# Estimates from a network trained on simulations for known or invented materials

Calculations on Ba2HfZn4Ga3 [P-4m2, No. 115] with ML-DFT-r2SCAN yield a plasma frequency of 3.17 eV.